Estimates, from a fitted model

# ML-estimated fundamental gap [eV]; ML-estimated characteristic Debye temperature [K]; ML-estimated highest phonon frequency [wavenumbers]; ML-estimated formation enthalpy [eV/atom]; ML-estimated static permittivity
sodium niobium arsenide Na7NbAs4 = 1.27 250 300 -0.59 11.0
Ba2NF = 1.93 221 340 -1.99 39.3
Pb0.67La0.22Ti0.3Se0.7O3 = 3.55 282 840 -1.80 50
holmium yttrium oxide Ho0.06Y1.94O3 = 5.69 484 610 -3.95 12.0
tin yttrium telluride Sn0.94Y0.06Te (Fm-3m, no. 225) = 0.23 200 54 -0.36 177
Cu1.3Na0.7ZnSnSe4 = 1.29 221 260 -0.61 11.6
calcium gallium ruthenium sulfide Ca8Ga2RuS14 = 1.85 309 420 -1.77 11.4
potassium iron bromide KFeBr4 = 2.16 128 270 -1.16 6.7